Machine-learning estimates for real and hypothetical materials.

crystal	space group	system	method	remark	result
cubic Hf4C3O	Pm-3m, No. 221	-	ML-r²SCAN	-	vib. free energy (100 K) 60.9 meV per atom
orthorhombic BaNbO(BrO3)5	Fmm2, No. 42	-	ML-r²SCAN shifted to the HSE06 gap	-	ideal solar cell efficiency η (thickness L = 0.5 μm, direct absorption) 0.1 %
C10H13N5OTe	C2	-	ML-r²SCAN with spin–orbit coupling	-	r²SCAN energy gap with spin-orbit interaction 2.21 eV
Al2PtPbSeS2	Pca21	at 300 K	ML-r²SCAN	-	CV 1.59 MJ/(m³ K)
monoclinic K6Na2Se5O15	P21, No. 4	-	ML-r²SCAN	-	mass density 3.14 g/cm3
orthorhombic ZrO2 (zirconia)	Pca21, No. 29	Sb_O center	ML-r²SCAN, against HSE06's band edges	-	deepest defect energy level (above the VBM or below the CBM, whichever is closer) 2.37 eV
tetragonal MnTa2O9	P4/mmm, No. 123	-	ML-r²SCAN	-	imaginary part of the interband dielectric function at 2 eV 1.34
trigonal YBiO2Se	P3m1, No. 156	-	ML-r²SCAN shifted to the HSE06 gap with spin–orbit coupling	-	refractive index n (λ = 589 nm) 3.12
glassy Zn0.57Ga0.33Al0.1O1.215	-	-	ML-r²SCAN+rVV10	a learned potential made the glass	average cation coordination number 4.27
C14H10ZnN2O5	P2/c	-	ML-r²SCAN+rVV10	-	linear pressure coefficient of Eg -72 meV/GPa
Ba5Te3	P63/mcm	-	ML-r²SCAN+rVV10	-	largest phonon band gap 0 cm⁻¹
orthorhombic CaYLiS3	Cmcm, No. 63	-	ML-r²SCAN	-	linear pressure coefficient of Eg -45 meV/GPa